Machine-learning estimates, not calculations

monoclinic hafnium dioxide (space group P2₁/c), complex formed by Hf-site Cd and Hf-site Nb (Cd_Hf–Nb_Hf)
functional: ML-estimated HSE06
pairing energy (Cd_Hf²⁻ + Nb_Hf⁻ → (Cd_Hf-Nb_Hf)³⁻, energy released on pairing): -0.31 eV

4H-carborundum, complex formed by C-site Sb and C-site Zn (Sb_C–Zn_C)
functional: ML-predicted HSE06
remark: shallow levels aren't counted
ε(+/2+) − Ev: 0.36 eV

GaN (gallium(III) nitride), complex formed by a Ga monovacancy and Li at an interstitial site (V_Ga–Liᵢ)
functional: ML-predicted HSE06
pairing energy (V_Ga⁻ + Liᵢ⁺ → (V_Ga-Liᵢ)⁰, energy released on pairing): 1.84 eV

AlN (aluminium nitride), complex formed by Al-site Sn and Na at an interstitial site (Sn_Al–Naᵢ)
functional: ML-HSE06
remark: shallow levels aren't counted
Ec − ε(2−/−): 0.1 eV

m-zirconium oxide, complex formed by Zr-site Al and O-site I (Al_Zr–I_O)
functional: estimated HSE06
pairing energy (neutral defects, energy released on pairing): 5.68 eV

theta-aluminium oxide, complex formed by interstitial Al and vanadium at an interstitial site
functional: ML-HSE06
pairing energy (Alᵢ³⁺ + vanadiumᵢ⁺ → (Alᵢ-vanadiumᵢ)⁴⁺, energy released on pairing): -0.97 eV

Si (elemental silicon), complex formed by Fe at an interstitial site and interstitial Si (Feᵢ–Siᵢ)
functional: ML-HSE06
remark: shallow levels aren't counted
Ec − ε(+/2+): 0.99 eV